Machine-learning estimates, not calculations

I4/mmm In(110) on a P21/m Zn3Mo2O9(001) substrate
functional: surrogate r2SCAN+rVV10
remark: this method failed a lab check: work of separation
work per unit area to separate the interface into two free surfaces: 0.47 J/m2

I4/m Hf5Te4(100) on an Im-3m Mo(110) substrate
functional: surrogate r2SCAN+rVV10
work per unit area to separate the interface into two free surfaces: 2.01 J/m2

Ag(111) on La-terminated La2SiO5(010)
functional: surrogate r2SCAN+rVV10
remark: this method failed a lab check: a work of adhesion's change between two substrates
reversible work per unit area to separate the interface into two free surfaces: 0.88 J/m2

Pnma GaO2H(100) on a Fm-3m ZrO2(110) substrate
functional: surrogate r2SCAN+rVV10
work per unit area to separate the interface into two free surfaces: 1.33 J/m2

Fm-3m Rh(111) on a Pm-3n Nb3Pt(111) substrate
functional: surrogate r2SCAN+rVV10
work per unit area to separate the interface into two free surfaces: 5.11 J/m2

P312 SrGeTeO6(11-20) on P63/mmc SrCuAs(10-12)
functional: surrogate r2SCAN+rVV10
work per unit area to separate the interface into two free surfaces: 1.93 J/m2

Pna21 LiB3O5(100) on a P2/c InTaO4(010) substrate
functional: surrogate r2SCAN+rVV10
work per unit area to separate the interface into two free surfaces: 1.04 J/m2

R-3m Sb(0001) on a P63/mmc Cr2AlC(0001) substrate
functional: surrogate r2SCAN+rVV10
work per unit area to separate the interface into two free surfaces: 2.1 J/m2

P4132 Ta3Al2C(100) on a Pbcn W2C(111) substrate
functional: surrogate r2SCAN+rVV10
work per unit area to separate the interface into two free surfaces: 5.43 J/m2

Cu(111) on Si3N4(10−10) (α-silicon nitride structure)
functional: surrogate r2SCAN+rVV10
remark: this method failed its lab check
reversible work per unit area to separate the interface into two free surfaces: 2.09 J/m2

Pm-3m PdCu3(100) on a C2/m Hf2Te(001) substrate
functional: surrogate r2SCAN+rVV10
work per unit area to separate the interface into two free surfaces: 2.14 J/m2

Fm-3m ZrC(100) on a Pm-3n Mo3Ga(100) substrate
functional: surrogate r2SCAN+rVV10
work per unit area to separate the interface into two free surfaces: 2.74 J/m2